Properties predicted by machine learning for real and hypothetical materials:

Calculations on the (100) surface of LiBr (Fm-3m) with ML-r²SCAN yield an ionization potential of 6.98 eV.
With ML-r²SCAN, we obtain for a (11-20) slab of aluminum tungsten oxide Al6WO12 (R-3, No. 148) an ionization potential of 6.55 eV.
Calculations on Cd6Te5S(10-13) surface (P31m, No. 157) with ML-r²SCAN yield an ionization potential of 5.64 eV.
Calculations on magnesium dititanate(010) surface (C2/c, No. 15) with ML-r²SCAN yield an ionization potential of 7.28 eV.
With ML-r2SCAN+rVV10, we obtain for sodium bismuth disulfide(10-14) surface (P63/mmc, No. 194) an ionization potential of 4.96 eV.
Calculations on the (20-21) surface of Cs3Bi3Te3As2Se3 (P3) with ML-r2SCAN+rVV10 yield an ionization potential of 4.25 eV.
Calculations on the (110) surface of Nd6Ba3O2N2Se6F2 (P-1) with ML-r²SCAN (remark: 4f levels left out) yield an ionization potential of 4.64 eV.
With ML-r2SCAN+rVV10, we obtain for the (0001) surface of MgHBr (R-3m) an ionization potential of 7.06 eV.
Calculations on a (111) slab of cesium lithium phosphide CsLi2P (I41/amd, No. 141) with ML-r²SCAN yield an ionization potential of 2.18 eV.
With ML-r2SCAN+U, we obtain for a (001) slab of strontium hafnium molybdenum oxide Sr2HfMoO6 (P21/c, No. 14) an ionization potential of 3.02 eV.
With ML-r2SCAN+rVV10, we obtain for a (10-11) slab of thallium lanthanum tungsten oxide TlLaW2O8 (P-3m1, No. 164) an ionization potential of 7.10 eV.
With ML-r²SCAN, we obtain for Ac2Be2Ge3O11(001) surface (C2, No. 5) an ionization potential of 5.81 eV.
With ML-r²SCAN, we obtain for the (010) surface of LuGaGeO5 (C2/c) an ionization potential of 7.33 eV.
With ML-r2SCAN+rVV10, we obtain for a (211) slab of bismuth indium oxide Bi3In5O12 (Ia-3d, No. 230) an ionization potential of 5.63 eV.
Calculations on Ru2OBr8(100) surface (C2/m, No. 12) with ML-r²SCAN yield an ionization potential of 6.55 eV.
With ML-r2SCAN+U, we obtain for a (101) slab of beryllium nickel manganese oxide BeNiMnO4 (Cmmm, No. 65) an ionization potential of 6.22 eV.